formula	space group	functional	imaginary dielectric function ε$_{2}$ (interband only) at 2 eV
tetragonal HfScSi	P4/nmm	ML-DFT-r2SCAN	18.4
orthorhombic Zr$_{5}$Rh$_{6}$Sb	Immm	ML-DFT-r2SCAN	18.3
rhombohedral In$_{6}$Se$_{3}$S$_{2}$	R$\bar{3}$m	ML-r2SCAN+rVV10	7.2
rhombohedral Li$_{2}$SrZn	R3m	ML-DFT-r2SCAN	3.31
ScCa2Ge	Cmcm	ML-DFT-r2SCAN	14.6
orthorhombic Sc$_{4}$AgCu$_{3}$	Pmmm	ML-DFT-r2SCAN	5.92
orthorhombic Sr$_{2}$NiGe$_{2}$Si	Fmmm	ML-DFT-r2SCAN	11.1
tetragonal Ti$_{4}$AuC$_{2}$Bi	P$\bar{4}$2$_{1}$m	ML-DFT-r2SCAN	17.2
La3Au4In4	Immm	ML-DFT-r2SCAN	17.9
tetragonal Sc$_{4}$NbOs$_{5}$	P4/mmm	ML-DFT-r2SCAN	18.9
Ru5Rh3	Pmm2	ML-DFT-r2SCAN	51.5
orthorhombic La$_{3}$Pd$_{3}$Cu$_{2}$	Cmcm	ML-DFT-r2SCAN	14.1
hexagonal MgAgSb	P$\bar{6}$2m	ML-DFT-r2SCAN	20.3
Sr2Ca4Mg23	Fm-3m	ML-DFT-r2SCAN	10.7
monoclinic Sr$_{8}$NiSn$_{8}$Rh$_{3}$	C2/m	ML-DFT-r2SCAN	12.0
La4YSc3Sb8	P2/m	ML-r2SCAN+rVV10	12.3
orthorhombic ZrAl$_{5}$Ir$_{2}$	Immm	ML-DFT-r2SCAN	21.3
tetragonal YZn$_{3}$P	I4mm	ML-DFT-r2SCAN	21.2
V6CON	P42nm	ML-DFT-r2SCAN	26.3
tetragonal Sr$_{3}$Y$_{3}$Si$_{8}$Rh$_{4}$	P4mm	ML-DFT-r2SCAN	14.4
monoclinic Sr$_{2}$Rh$_{2}$Zn$_{3}$	C2/m	ML-DFT-r2SCAN	12.1
tetragonal Ba$_{5}$Rh$_{4}$Sn	P4/mmm	ML-DFT-r2SCAN	13.5
ThGe	Fm-3m	ML-DFT-r2SCAN	13.3
monoclinic NbPd$_{4}$Au	C2/m	ML-DFT-r2SCAN	31.7
tetragonal Pd$_{2}$GeAl$_{2}$	P4/mbm	ML-DFT-r2SCAN	25.2
Y3Li2AuZn3	P-62m	ML-DFT-r2SCAN	14.5
orthorhombic Ba$_{2}$Mg$_{5}$Au$_{4}$	Fmmm	ML-DFT-r2SCAN	12.6
orthorhombic CaAgIn	Imm2	ML-DFT-r2SCAN	19.5
trigonal LaIrIn$_{4}$Ni	P$\bar{3}$1c	ML-DFT-r2SCAN	16.4
Y8Ag3Pd6PtAu2	C2/m	ML-DFT-r2SCAN	11.9
LaMnSb	I41md	ML-DFT-r2SCAN	13.5
monoclinic Rh$_{2}$GeSi	P2$_{1}$/m	ML-DFT-r2SCAN	14.8